Estimated by a model fitted to DFT

P63/mcm Zr5Al3C(0001) on P4/mmm TiAl(001); ML-predicted r2SCAN+rVV10; work of separation W_sep 3.8 J/m^2
Fd-3m LuIr2(111) on P63/mmc Cd(0001); ML-predicted r2SCAN+rVV10; work of separation W_sep 2.5 J/m^2
Pt(100)/MgB₉N(101̄1) stack; ML-predicted r2SCAN+rVV10 (remark: this method failed a lab check: work of separation); work of separation W_sep 4.6 J/m^2
YPt₂(110)/LuMg(100) stack; ML-predicted r2SCAN+rVV10; work of separation W_sep 4.2 J/m^2
Na(100)/Ti(0001) stack; ML-predicted r2SCAN+rVV10; work of separation W_sep 1.2 J/m^2
TaSi₂(101̄1)/Sr₂NI(0001) stack; ML-predicted r2SCAN+rVV10 (remark: this method failed a lab check: work of separation); work of separation W_sep 0.2 J/m^2
I4/mmm ZrAl3(001) on P42/n Zr3Si(100); ML-predicted r2SCAN+rVV10; work of separation W_sep 3.2 J/m^2
MnAs(101̄0)/CuInS₂(110) stack; ML-predicted r2SCAN+rVV10 (remark: this method failed a lab check: work of separation); work of separation W_sep 1.2 J/m^2
PdGe(101)/Ge₂As₂Te₅(0001) stack; ML-predicted r2SCAN+rVV10 (remark: this method failed a lab check: work of separation); work of separation W_sep 1 J/m^2
SrMg₂As₂(0001)/Ag₂GeS₃(010) stack; ML-predicted r2SCAN+rVV10; work of separation W_sep 0.9 J/m^2
YPO₄(100) (zircon type)/Pt(111) interface; ML-predicted r2SCAN+rVV10 (remark: this method failed a lab check: a work of adhesion's change between two substrates); work of separation W_sep 0.8 J/m^2
NiAl(110) on GaN(10−10) (wurtzite structure); ML-predicted r2SCAN+rVV10 (remark: this method failed its lab check); work of separation W_sep 1.9 J/m^2
Al(100)/KDyS₂(101̄4) stack; ML-predicted r2SCAN+rVV10 (remark: this method failed a lab check: work of separation); work of separation W_sep 0.6 J/m^2
Cu₁₅Si₄(110)/Na₂S(110) stack; ML-predicted r2SCAN+rVV10 (remark: this method failed a lab check: work of separation); work of separation W_sep 1.4 J/m^2
R-3m Ba3V2O8(0001) on Pnnm FeP2(001); ML-predicted r2SCAN+rVV10; work of separation W_sep 1 J/m^2
WC(101̄1)/Ni₂Ge(101) stack; ML-predicted r2SCAN+rVV10; work of separation W_sep 4.2 J/m^2
rhombohedral MoS₂(0001)/CaCd₂P₂(0001) stack; ML-predicted r2SCAN+rVV10; work of separation W_sep 0.5 J/m^2
TaB(010)/RbI(110) stack; ML-predicted r2SCAN+rVV10 (remark: this method failed a lab check: work of separation); work of separation W_sep 0.6 J/m^2
P63/mmc Cd(0001) on P63/mmc AgAlO2(11-20); ML-predicted r2SCAN+rVV10 (remark: this method failed a lab check: work of separation); work of separation W_sep 0.8 J/m^2
Al-ended LiAlO₂(101) (γ-LiAlO2 type)/Ag(001) interface; ML-predicted r2SCAN+rVV10 (remark: this method failed a lab check: a work of adhesion's change between two substrates); work of separation W_sep 0.9 J/m^2
P-62m Pd2Ge(10-10) on P4/mmm NbIr(101); ML-predicted r2SCAN+rVV10; work of separation W_sep 3.5 J/m^2
GaP(111)B/SnSe₂(0001) stack; ML-predicted r2SCAN+rVV10; work of separation W_sep 0.5 J/m^2
Fm-3m NaBr(110) on F-43m BAs(110); ML-predicted r2SCAN+rVV10; work of separation W_sep 0.3 J/m^2
AlB₂(0001)/V₅Si₃(101) stack; ML-predicted r2SCAN+rVV10; work of separation W_sep 3.9 J/m^2
InTe(111)/MgAl₂C₂(0001) stack; ML-predicted r2SCAN+rVV10 (remark: this method failed a lab check: work of separation); work of separation W_sep 0.6 J/m^2
ZrH₂(112)/NiSi(011) stack; ML-predicted r2SCAN+rVV10; work of separation W_sep 3.2 J/m^2
hexagonal MoTe₂(0001)/SrS(100) stack; ML-predicted r2SCAN+rVV10; work of separation W_sep 0.4 J/m^2
WC(112̄0)/MgTiO₃(0001) stack; ML-predicted r2SCAN+rVV10 (remark: this method failed a lab check: work of separation); work of separation W_sep 1.7 J/m^2
Mg(0001)/HfW₂(100) stack; ML-predicted r2SCAN+rVV10; work of separation W_sep 3 J/m^2
Mn₅Ge₃(101̄0)/LaPb₃(100) stack; ML-predicted r2SCAN+rVV10; work of separation W_sep 1.7 J/m^2
NbTe₄(100)/Be(0001) stack; ML-predicted r2SCAN+rVV10; work of separation W_sep 0.5 J/m^2
Pd₄S(001)/LuRh₂(110) stack; ML-predicted r2SCAN+rVV10; work of separation W_sep 4.1 J/m^2